Output of a DFT surrogate for possibly hypothetical materials

compound  space group  case  method  remark  result
stack of two SnPSe₃ monolayers  -  -  ML-r2SCAN+rVV10  this method failed a lab check  interfacial work of separation 0.260 J m-2
monoclinic CsHf₅S₂₄Sc₉  P2/m  (112̄) surface plane, from the bulk band edges  ML-r2SCAN+rVV10  -  valence band maximum below the vacuum level 6.12 eV
bilayer NiBr2  -  -  ML-r2SCAN+rVV10  this method failed a lab check  interfacial work of separation 0.220 J m-2
rhombohedral Mn₂N₆PbV  R3  -  ML-r2SCAN  -  bulk modulus B0 140 GPa